Estimates, from a fitted model

For each compound: ML-estimated highest optical phonon frequency [cm-1]; ML-estimated formation energy [eV atom⁻¹]
Cs3Bi0.7Ta0.3O8 868, -1.24
LuYS3 (No. 62) 332, -2.33
RbNbV0.12Ge2.88O9 996, -2.20
Ce2Pd2B 459, -0.68
Rb2B2Rh 992, -0.07
Mn2TeS6 401, -0.48
BiRhO3 619, -1.12
K3Mn0.94Cd0.06H5 (No. 140) 1242, -0.25
LiCuI3 (No. 194) 273, -0.71
NaBF3 1167, -2.89
NdNi4Ag (No. 216) 285, -0.25
NaCdCO3Cl 1477, -1.68
ZrNiN2 658, -1.05
Cl3In 309, -1.40
Rb3GeF7 568, -2.95
NaAuBr4 270, -0.74
TaAgAs4O13 1011, -1.62
ZnSi0.96Sn0.04O3 (No. 167) 915, -2.55
Na2SrNbHO3F4 (No. 11) 1565, -2.94
NaGaSe2 (No. 166) 252, -1.03
Fe2.74Ti0.26O4 683, -1.83
BaZnS3 421, -1.43
Eu2SiCl10 468, -2.04
Sm0.7Fe0.3CO3 1475, -2.37
CrFeO4 (No. 63) 906, -1.72
ZrClO 605, -2.83
MnLa2CuO6 652, -2.74
Nb2MnPb3O9 780, -2.16
SrSnSe3 222, -1.18
Mo0.89Nb0.11S2 470, -0.98
Mn0.6Mg0.4CO3 1461, -2.03
RbSi8 (No. 70) 506, -0.06